# Properties predicted by machine learning for real and hypothetical materials (not first-principles results)

* Y(0001)/TiC(110) stack: ML-r2SCAN+rVV10 (remark: this method failed a lab check) work of separation 4.2 J m-2
* Pd(111) on N-ended Ti3AlN(001) (antiperovskite structure): ML-r2SCAN+rVV10 (remark: this method failed a lab check) work of separation 4.1 J m-2
* Hf(0001)/MoN-ended MoN(11−20) stack: ML-r2SCAN+rVV10 (remark: this method failed a lab check) work of separation 4.9 J m-2
* Ir(111)/Al-ended V₂AlC(0001) stack: ML-r2SCAN+rVV10 (remark: this method failed a lab check) work of separation 4.9 J m-2
* Ni(001) on B-ended ScB2(11−21) (aluminium diboride structure): ML-r2SCAN+rVV10 (remark: this method failed a lab check) work of separation 4.9 J m-2
* Ti(0001)/rutile-type TiO₂(101) stack: ML-r2SCAN+rVV10 (remark: this method failed a lab check) work of separation 3.7 J m-2
* Ir(111)/Al-ended Ti₂AlN(0001) stack: ML-r2SCAN+rVV10 (remark: this method failed a lab check) work of separation 5.0 J m-2
* Re(0001) on KCl(001) (rock salt structure): ML-r2SCAN+rVV10 (remark: this method failed a lab check) work of separation 0.4 J m-2
* Zr(0001)/V₂O₅(001) stack: ML-r2SCAN+rVV10 (remark: this method failed a lab check) work of separation 4.7 J m-2
* Sn(100) on ZrO2(−111) (baddeleyite structure): ML-r2SCAN+rVV10 (remark: this method failed a lab check) work of separation 0.6 J m-2
* V(110)/ZnTiO₃(0001) stack: ML-r2SCAN+rVV10 (remark: this method failed a lab check) work of separation 2.3 J m-2
* Tl(0001)/MoB₂(01−12) stack: ML-r2SCAN+rVV10 (remark: this method failed a lab check) work of separation 1.8 J m-2
* Ag(111)/BeO(11−20) stack: ML-r2SCAN+rVV10 (remark: this method failed a lab check) work of separation 0.5 J m-2
* Ce(001)/4H-type SiC(11−20) stack: ML-r2SCAN+rVV10 (remark: this method failed a lab check) work of separation 3.2 J m-2
* Zn(0001)/AlN(10−10) stack: ML-r2SCAN+rVV10 (remark: this method failed a lab check) work of separation 1.4 J m-2
* CoAl(110)/Li-ended LiAlO₂(101) stack: ML-r2SCAN+rVV10 (remark: this method failed a lab check) work of separation 0.7 J m-2
* CuPd(110)/BaF₂(110) stack: ML-r2SCAN+rVV10 (remark: this method failed a lab check) work of separation 0.5 J m-2
* Al(001)/HfN(110) stack: ML-r2SCAN+rVV10 (remark: this method failed a lab check) work of separation 2.9 J m-2
* Y(0001)/Si₂N₂O(110) stack: ML-r2SCAN+rVV10 (remark: this method failed a lab check) work of separation 2.8 J m-2
* Mo(110) on LaScO3(100) (orthorhombic perovskite structure): ML-r2SCAN+rVV10 (remark: this method failed a lab check) work of separation 2.0 J m-2
* Pb(001)/TiC(110) stack: ML-r2SCAN+rVV10 (remark: this method failed a lab check) work of separation 2.0 J m-2
* Cd(0001) on AlF3(01−12) (rhombohedral trifluoride structure): ML-r2SCAN+rVV10 (remark: this method failed a lab check) work of separation 0.3 J m-2
* Be(0001) on ThO2(111) (fluorite structure): ML-r2SCAN+rVV10 (remark: this method failed a lab check) work of separation 1.0 J m-2
* CuPd(110)/ZnAl₂O₄(001) stack: ML-r2SCAN+rVV10 (remark: this method failed a lab check) work of separation 1.1 J m-2